Q: What does ML-r²SCAN give for Ho3Mg4Ge3Ir7 in P3?
A: The bulk elastic modulus is 143 GPa.

Q: What does ML-r²SCAN+rVV10 with HSE06 band edges give for CsH(100) on tetragonal HfO2(100), fit 3?
A: The VBO (CsH relative to HfO2) is 1.45 eV.